Estimates, from a fitted model

Columns: ML-estimated band gap [eV]; ML-estimated shear modulus G [gigapascals]
SrCr0.85Fe0.15O2: 1.6 61
Mg₀.₆₆Mn₀.₃₄SiN₂: 4.2 98
Pb₀.₁Sn₀.₇₁Se₀.₂₉Te₀.₉: 0.33 15.0
KAlSn₀.₉₇Pb₀.₀₃O₄: 4.2 29.0
CsTl₀.₈₇₃Rb₀.₀₂₇Cl₃: 2.5 7.4
Sn0.48Ca0.52S: 1.6 27.5
K2HfBr6: 3.9 7.2
Sm₂.₉₄Tm₀.₀₆FeO₆: 2.8 61